Approximate values from a learned model

ML-r2SCAN+rVV10 run on trigonal Cu8Nb2SnTe16Zr6 (P31m, #157) finished: elastic stiffness constant C33 = 94 GPa
ML-DFT (r2SCAN) run on Sc3HfAs4 (Cmmm) finished: elastic stiffness constant C33 = 189 GPa
ML-DFT (r2SCAN) run on monoclinic Ca3HfO9Ti2 (P2_1/c, #14) finished: elastic stiffness constant C33 = 320 GPa
ML-DFT (r2SCAN) run on tetragonal Be2O7SiSm2 (P-42_1m, #113) finished: elastic stiffness constant C33 = 284 GPa
ML-DFT (r2SCAN) run on monoclinic Ag3HO6Ru2 (C2/m, #12) finished: elastic stiffness constant C33 = 286 GPa
ML-DFT (r2SCAN) run on orthorhombic AuPd3Y4 (Pmm2, #25) finished: elastic stiffness constant C33 = 125 GPa
ML-r2SCAN+rVV10 run on orthorhombic Ac3Sb4Sc (Cmmm, #65) finished: elastic stiffness constant C33 = 97 GPa
ML-DFT (r2SCAN) run on rhombohedral AuNiPt2Y4 (R-3m, #166) finished: elastic stiffness constant C33 = 154 GPa
ML-r2SCAN+rVV10 run on monoclinic S5Sn5Te (C2/m, #12) finished: elastic stiffness constant C33 = 75 GPa
ML-r2SCAN+rVV10 run on Ag2ZnGeSe2S2 (Fmm2) finished: elastic stiffness constant C33 = 81 GPa
ML-r2SCAN+rVV10 run on GaSn2Sb (R3m) finished: elastic stiffness constant C33 = 86 GPa
ML-DFT (r2SCAN) run on tetragonal AuCuHfSi2 (I4/mmm, #139) finished: elastic stiffness constant C33 = 232 GPa
ML-r2SCAN+rVV10 run on triclinic Au2BaOSe3Sn (P1, #1) finished: elastic stiffness constant C33 = 45 GPa
ML-DFT (r2SCAN) run on SnHf2Pt9 (P4/mmm) finished: elastic stiffness constant C33 = 330 GPa
ML-DFT (r2SCAN) run on monoclinic C4Ga5 (P2/m, #10) finished: elastic stiffness constant C33 = 173 GPa
ML-r2SCAN+rVV10 run on triclinic C6H9F2IN2 (P-1, #2) finished: elastic stiffness constant C33 = 20 GPa
ML-DFT (r2SCAN) run on triclinic Cu5F7 (P-1, #2) finished: elastic stiffness constant C33 = 79 GPa
ML-DFT (r2SCAN) run on monoclinic As2CoCuGe4 (Pm, #6) finished: elastic stiffness constant C33 = 174 GPa
ML-DFT (r2SCAN) run on trigonal Al9Pd13SnSr3 (P-3, #147) finished: elastic stiffness constant C33 = 121 GPa
ML-DFT (r2SCAN) run on tetragonal Ag6MgSb (P4/mmm, #123) finished: elastic stiffness constant C33 = 104 GPa
ML-r2SCAN+rVV10 run on monoclinic INaO (C2/m, #12) finished: elastic stiffness constant C33 = 28 GPa
ML-r2SCAN+rVV10 run on hexagonal BaCa3Se4 (P6_3/mmc, #194) finished: elastic stiffness constant C33 = 91 GPa
ML-DFT (r2SCAN) run on tetragonal BaGe2Zn (P4/mmm, #123) finished: elastic stiffness constant C33 = 92 GPa
ML-DFT (r2SCAN) run on hexagonal Ge2LaPt3 (P6_3/mmc, #194) finished: elastic stiffness constant C33 = 167 GPa